Surrogate-model predictions

Formula; Case; Method; Remark; (2-/0) thermodynamic transition level below the conduction band edge [eV]
monoclinic zirconium(IV) oxide; Cu-Cu pair (Cuᵢ–Cuᵢ); ML-estimated hybrid DFT (HSE06); shallow levels aren't counted; 0.34